## CuMn3Ca4Ge4 (Pn-3m)
ML-DFT-r2SCAN results
bulk resistivity at room temperature: 92 μΩ cm

## crystalline Nb3Ti gate electrode on Al2O3, with 7 interfacial O atoms per nm²
ML-DFT-r2SCAN results
remark: a learned potential made the glass; this method failed a lab check
metal gate effective work function: 4.10 eV

## ZnMn6HfLaSi2 (P-42m)
ML-DFT-r2SCAN results
predicted electronic band gap: 0.00 eV

## Fe-B-P glass (15 at.% B and 6 at.% P, balance Fe)
ML-DFT-r2SCAN results
remark: a learned potential made the glass
density (d): 7.25 g/cc

## AgAsS2 (C2/c), (31-2) surface, from the bulk band edges
ML-DFT-r2SCAN results
valence band maximum below the vacuum level: 5.59 eV

## TiFeNiAgO5 (Pmn21)
ML-r2SCAN+U results
predicted electronic band gap: 1.58 eV

## CdIn2SnP4 (I-4), temperature: 300
ML-r2SCAN+rVV10 results
κL (avg., isotopically pure, 300 K, r2SCAN-BTE): 26.2 W m-1 K-1

## Sn in W at 600 K
ML-DFT-r2SCAN results
segregation free energy at grain boundaries (ΔF_seg): -1.55 eV

## BiEu2O (I4/mcm), (001) surface
ML-r2SCAN+rVV10 results
E_surf: 0.86 J m-2

## cubic YH2(110) on top of hexagonal BaAgP(0001)
ML-r2SCAN+rVV10 results
remark: this method failed a lab check
ideal work of separation: 0.90 J m-2

## trigonal BaMg2As2(0001) on top of orthorhombic NiSi(001)
ML-r2SCAN+rVV10 results
remark: this method failed a lab check
ideal work of separation: 1.62 J m-2

## ordered Mg0.25Zn0.75Se (P-43m), Sm_Zn, in the growth regime where the defect forms most readily
ML-r2SCAN with HSE06 band edges results
remark: further charges may be stable
formation energy for EF in the middle of the band gap: 1.10 eV

## La22.1Si18.8O36.1N23.1 glass
ML-DFT-r2SCAN results
remark: a learned potential made the glass
formation energy per atom (ΔEf): -2.60 eV per atom

## Fm-3m Ag(111) on P-6m2 GaSe(0001)
ML-r2SCAN+rVV10 with HSE06 band edges results
remark: this method failed a lab check
Ec − EF at the interface: 0.31 eV

## Al2NbC3 (R-3m), (11-23) surface
ML-RPBE results
RPBE adsorption energy of C: 2.33 eV

## cubic BP(110)/tetragonal ZnF2(100) heterostructure
ML-r2SCAN+rVV10 with HSE06 band edges results
valence band lineup (BP measured from ZnF2): 4.57 eV

## Ni7GeP2 (I4/mmm)
ML-DFT-r2SCAN results
compression modulus: 204 GPa

## cubic pyrochlore Ca2Nb2O7(110)/cubic CdTe(110) heterostructure
ML-r2SCAN+rVV10 with HSE06 band edges results
valence band lineup (Ca2Nb2O7 measured from CdTe): -1.46 eV

## Ag2Mn3P4O14 (P-1)
ML-r2SCAN+U results
mh*: 10.8 m0

## a-Si–La–Sc–O–N (25.8 at.% Si, 8.6 at.% La, 3 at.% Sc, 50.1 at.% O and 12.5 at.% N)
ML-DFT-r2SCAN results
remark: a learned potential made the glass
formation energy per atom (ΔEf): -2.76 eV per atom

## α-V3S(110) on top of half-Heusler YNiSb(110)
ML-r2SCAN+rVV10 results
remark: this method failed a lab check
ideal work of separation: 2.24 J m-2

## SnIn3Cu8Hf4 (Pm-3m)
ML-DFT-r2SCAN results
shear modulus G: 54 GPa

## amorphous Sb20As23Se57
ML-r2SCAN+D3 results
remark: a learned potential made the glass
predicted band gap (tail states excluded): 1.53 eV

## FrAgF6 (R-3m)
ML-DFT-r2SCAN results
shear modulus G: 7.9 GPa

## amorphous Ag18Se69Te13
ML-r2SCAN+rVV10 results
remark: a learned potential made the glass
formation energy per atom (E_form): 0.07 eV per atom

## WMo2In3Mn3C3 (P-3m1)
ML-DFT-r2SCAN results
predicted electronic band gap: 0.00 eV

## FeLi4KO4 (Cc)
ML-DFT-HSE06 results
predicted electronic band gap: 4.59 eV

## Tl(0001) coating on CaO(110)
ML-r2SCAN+rVV10 with HSE06 band edges results
Ec − EF at the interface: 2.03 eV

## Si2B7P7 (R3m)
ML-DFT-r2SCAN results
predicted electronic band gap: 0.85 eV

## Hf2Ag (I4/mmm), (101) surface
ML-DFT-r2SCAN results
E_surf: 2.07 J m-2

## magnesium cyanamide (R-3m), Al_Mg
ML-DFT-HSE06 results
remark: further charges may be stable
ε(+1/0) − Ev: 3.68 eV

## CuAgBa4O6 (Cmcm)
ML-DFT-r2SCAN results
ε∞ (r2SCAN): 5.37